| Compound | Symmetry | Functional | Vibrational free energy (600 K) [meV/atom] |
|---|---|---|---|
| HoFe₄P₂ | P4₂/mnm | ML-DFT (r2SCAN) | -121 |
| Mn4Hf4O11 | Pm | ML-DFT (r2SCAN) | -67 |
| TiOs | Pm-3m | ML-DFT (r2SCAN) | -115 |
| CuF₂ | I4₁/amd | ML-DFT (r2SCAN) | -96 |
| ordered InSb₀.₇₅P₀.₂₅ | P-43m | ML-r2SCAN+rVV10 | -203 |
| Na₃NbSe₄ | P2/c | ML-DFT (r2SCAN) | -187 |
| K₂CuP₂O₇ | Pnma | ML-DFT (r2SCAN) | -38 |
| Ba2Ag6SnGe3P8 | P21/c | ML-DFT (r2SCAN) | -175 |
| K₂LiVS₄ | Fddd | ML-r2SCAN+rVV10 | -141 |
| Rb₄TlBi(IO₃)₁₀ | C2 | ML-DFT (r2SCAN) | -101 |
| LaPtGa₃ | I4mm | ML-DFT (r2SCAN) | -196 |
| Rb₂CuVS₄ | P2/c | ML-r2SCAN+rVV10 | -161 |
| BaTl(CO₃)₂ | Pmc2₁ | ML-r2SCAN+U | -42 |
| RbAlO2 | Fd-3m | ML-DFT (r2SCAN) | -72 |
| C₁₈H₁₈ClNO | P-1 | ML-r2SCAN+rVV10 | 141 |
| ErGa₂Sn₂ | P-42m | ML-DFT (r2SCAN) | -223 |
| Cd₈In₂Ge₂Se₇S₄ | P2₁ | ML-r2SCAN+rVV10 | -207 |
| Ba₂CaSbAs | Cmc2₁ | ML-r2SCAN+rVV10 | -234 |
| FeSbO₄ | R-3m | ML-r2SCAN+U | -27 |
| SrLaAgSe₂S | R3m | ML-DFT (r2SCAN) | -206 |
| NaBaP | P-62m | ML-r2SCAN+rVV10 | -183 |
| Na5In2SnICl10 | C2/c | ML-r2SCAN+rVV10 | -211 |
| HfPt5Ga | P4/mmm | ML-DFT (r2SCAN) | -194 |
| SrIn₂O₄ | P4₁22 | ML-DFT (r2SCAN) | -80 |
| CoGaO₃ | R-3 | ML-r2SCAN+U | -4 |
| LaCuIn2 | P4/mmm | ML-DFT (r2SCAN) | -240 |
| ordered InTe₀.₅Se₀.₅ | P-6m2 | ML-r2SCAN+rVV10 | -222 |
| La3CrO6 | Pc | ML-r2SCAN+U | -78 |
| Lu₂ScMn₂PdO₆ | Cmmm | ML-DFT (r2SCAN) | -80 |
| Mg₂VAgF₁₂ | P-1 | ML-DFT (r2SCAN) | -75 |
| Sn₂SiSe₄ | P2₁/c | ML-r2SCAN+rVV10 | -204 |
| Cu₂MgSiS₄ | I-42m | ML-DFT (r2SCAN) | -108 |